# Surrogate-model predictions for materials that may not exist

Q: What does ML-r2SCAN give for a (010) slab of radium vanadium oxide (Ra2V2O7) (space group Cmcm, orthorhombic)?
A: The E_vac − E_VBM is 7.1 eV.

Task: estimate the ML-r2SCAN+rVV10 result for the (114) surface of Mg3MnTe4 (space group P-4m2).
Answer: E_vac − E_VBM 5.8 eV

Task: estimate the ML-r2SCAN result for the (10-10) surface of BaCa2(AsO4)2 (space group R-3).
Answer: E_vac − E_VBM 6.2 eV

Task: estimate the ML-r2SCAN result for a (100) slab of AcH(CN2) (space group P21/m, monoclinic).
Answer: E_vac − E_VBM 5.4 eV

Task: estimate the ML-r2SCAN result for a (10-14) slab of zirconium tin oxide (ZrSnO3) (space group R-3, rhombohedral).
Answer: E_vac − E_VBM 5.4 eV

Q: What does ML-r2SCAN give for a (0001) slab of NdBe2BN3F (space group P-62c, hexagonal) (remark: 4f levels left out)?
A: The E_vac − E_VBM is 4.3 eV.

Q: What does ML-r2SCAN+rVV10 give for a (010) slab of beta-NaFeO2-type LiGaSe2?
A: The E_vac − E_VBM is 6.3 eV.

Q: What does ML-r2SCAN give for the (100) surface of Sb2Se5 (space group Fdd2)?
A: The E_vac − E_VBM is 5.6 eV.

Task: estimate the ML-r2SCAN result for a (131) slab of calcium tantalum nitride (Ca2TaN3) (space group C2/c, monoclinic).
Answer: E_vac − E_VBM 3.5 eV

Q: What does ML-r2SCAN give for a (4-1-32) slab of SrBa(CO3)2 (space group R-3, rhombohedral)?
A: The E_vac − E_VBM is 5.5 eV.

Q: What does ML-r2SCAN give for a (01-11) slab of strontium calcium vanadium oxide (SrCa2V6O14) (space group P-3m1, trigonal)?
A: The E_vac − E_VBM is 4.0 eV.

Q: What does ML-r2SCAN give for a (001) slab of cadmium palladium hafnium oxide (CdPdHf2O7) (space group Cmcm, orthorhombic)?
A: The E_vac − E_VBM is 6.2 eV.

Q: What does ML-r2SCAN give for a (2-1-12) slab of ScAlTeO6 (space group P312, trigonal)?
A: The E_vac − E_VBM is 7.1 eV.

Q: What does ML-r2SCAN+rVV10 give for a (01-18) slab of Ca2Cd2As2Se (space group R-3m, rhombohedral)?
A: The E_vac − E_VBM is 4.2 eV.

Q: What does ML-r2SCAN+D4 give for the (0001) surface of NiRhRuO6 (space group P-31c)?
A: The E_vac − E_VBM is 6.7 eV.

Task: estimate the ML-r2SCAN result for a (001) slab of gadolinium hafnium oxide (Gd2Hf2O7) (space group I-4m2, tetragonal).
Answer: E_vac − E_VBM 5.9 eV